These calculated values have been blurred a little, so none is exact.

For the F_i-Sn_Ga complex in monoclinic ZnGaInO4 (P2/m, monoclinic, ordered mixed crystal) (remark: F_i can rearrange into a lower defect), we find the approximate HSE binding energy (positive if they attract) (between neutral defects) to be about 2.89 eV.
Checked the approximate HSE migration barrier (along [0 0 1]) for Ti migration by the interstitial mechanism in ZrSiO4 (I41/amd, zircon-type, charge +4) (remark: In r2SCAN a form with the displaced host atom further from the guest, or the host further rearranged, lies up to 0.6 eV below the lowest compact form) and got about 0.4 eV.
For a Fd-3m C(111)/P-3m1 La2O3(0001) stack, the approximate r²SCAN+rVV10 with HSE06 band edges valence offset (film less substrate) is 2.4 eV.
The approximate HSE value of the metastable transition level below conduction band (+3/+2) for the Sn_Hf-C_O complex in baddeleyite-type HfO2 is 3.84 eV.
For migration of the Mg_Al–V_Al pair in wurtzite AlN (-4 charge state) (remark: The guest and the vacancy have formal charges of one sign, so they may repel, and be kept together only by the definition), the top of the highest hop in which the guest moves at the approximate r²SCAN level of theory is about 1.65 eV.
The approximate HSE06 + spin-orbit coupling data give the electron barrier from the first layer into the second for the AlP/AlxGa1−xAs (x = 0.6875) heterojunction, coherently strained to (001)-oriented GaAs as 0.75 eV.
With the approximate r²SCAN+rVV10 functional, the unrelaxed work of separation for 1L-InSe contacted by Ag(100) works out to about 1.4 J/m².
Approximate r²SCAN migration barrier (in all three dimensions) for nitrogen hopping between interstitial positions in bixbyite Y2O3 (-3 charge state) (remark: In r2SCAN a form with the displaced host atom further from the guest, or the host further rearranged, lies up to 0.3 eV below the lowest compact form): 1.9 eV.
Approximate HSE puts the binding energy (positive if they attract) (between neutral defects) for the Cu_i-S_O complex in quartz (SiO2) (P3221, trigonal) at 1.06 eV.
Density functional theory with approximate r²SCAN puts the conduction band offset (Al0.25Ga0.75N less GaN) for the interface of Al0.25Ga0.75N on GaN(0001) at 0.17 eV.
For substitutional N on Ge or Si sites at the Si0.75Ge0.25/Si(001) interface (at a coverage of 0.84 × 10¹⁴ atoms cm⁻²) (remark: another sort of site lies lower; the alloy is an ordered stand-in; a nearly equal site gives another shift), approximate r²SCAN gives the segregation energy (from the interior of Si0.75Ge0.25) as about 0.00 eV.
Modelling interstitial F next to interstitial F in diamond cubic Si (Fd-3m) with approximate HSE, one finds that the binding energy (positive if they attract) (F_i(-1) + F_i(+1) → F_i–F_i(0)) is 1.50 eV.
Within the approximate r²SCAN approximation, the partition energy (inside AlAs less inside GaAs) for an interstitial fluorine atom at the interface of AlAs grown on (001)-oriented GaAs (at a coverage of 1.56 × 10¹⁴ atoms cm⁻²) takes the value -0.6 eV.
Here the conduction offset (film less substrate) for a Fd-3m Co3O4(100)/P4/nmm NdSF(001) stack (remark: 4f levels left out) is given by approximate r²SCAN+rVV10 with HSE06 band edges as 1.76 eV.
For the energy relative to the main interface site (as an interstitial, in the interior of Si) of F as an interstitial at the interface of Si0.75Ge0.25 on Si(110) (1.19×10¹⁴ per cm²) (remark: the alloy is an ordered stand-in), approximate r²SCAN yields 0.07 eV.
Approximate HSE puts the metastable transition level above valence band (+1/0) for the N_i-Cl_C complex in 4H-SiC at about 1.87 eV.
For a system consisting of the Ru (10-11) GB with V_Ru (loose site, 2× cell), the approximate LDA (Quantum ESPRESSO, on a learned potential's structure) segregation energy per defect is -0.14 eV.
